Machine-learning estimates, not calculations

surrogate r²SCAN+rVV10 predicts that a film of Pm3̄m SrTl(110) on F4̄3m boron arsenide (110) (remark: this method failed a lab check: work of separation) has a W_sep of 1.37 J m-2. surrogate r²SCAN+rVV10 gives I4/mcm Co2B(110) on Cmcm VB(010) a W_sep of 5.92 J m-2. surrogate r²SCAN+rVV10 gives a film of I4/mcm copper dialuminide (211) on Pm3̄m MgAg(110) a W_sep of 2.07 J m-2. surrogate r²SCAN+rVV10 gives Fm-3m CaO(100) on Pa-3 FeS2(100) a W_sep of 0.56 J m-2. surrogate r²SCAN+rVV10 predicts that a film of Pm3̄m YAg(110) on P6/mmm yttrium diboride (112̄0) has a W_sep of 2.43 J m-2. surrogate r²SCAN+rVV10 gives a film of Pnma Pt₂Ge₃(100) on Immm Nb₃B₄(001) a W_sep of 4.29 J m-2. surrogate r²SCAN+rVV10 predicts that a film of P4₂/mnm titanium dioxide (100) on P4̄m2 AlGaAs₂(100) [zincblende (110)] has a W_sep of 0.64 J m-2. surrogate r²SCAN+rVV10 predicts that C2/m In2Ge2O7(110) on I4/mmm Sr2ZnN2(110) has a W_sep of 1.17 J m-2. surrogate r²SCAN+rVV10 predicts that I-42m Cu2CdGeSe4(001) on I4/m Ba2CaWO6(110) has a W_sep of 0.93 J m-2. surrogate r²SCAN+rVV10 gives Pm-3m CoGa(110) on Fd-3m Si(100) (remark: this method failed a lab check: work of separation) a W_sep of 2.93 J m-2. surrogate r²SCAN+rVV10 predicts that CuAu(101) bonded to yttrium diboride (101̄1) (aluminium diboride type) (remark: this method has passed no lab check, and failed one on pairs that react) has a W_sep of 2.8 J m-2. surrogate r²SCAN+rVV10 gives cerium(001) bonded to MgB-terminated magnesium diboride (101̄4) (aluminium diboride type) (remark: this method has passed no lab check, and failed one on pairs that react) a W_sep of 2.95 J m-2.